PbSe (space group Fm3̄m), In substitutional on Pb (In_Pb) by ML-HSE06 (remark: further charges may be stable) → acceptor ionization energy (0/−) 0.2 eV
BiF₅ (space group I4/m), C substitutional on Bi (C_Bi) by ML-HSE06 (remark: further charges may be stable) → acceptor ionization energy (0/−) 2.9 eV